Estimates for ideal, clean interfaces

estimated r²SCAN+rVV10 gives orthorhombic Ge2ON2(110) deposited on monoclinic As2Te3(001) an ideal work of separation of 0.65 J/m2.
estimated r²SCAN+rVV10 predicts that Pa-3 CoS2(100) on I4/mmm Pt2Si(112) has an ideal work of separation of 1.4 J/m2.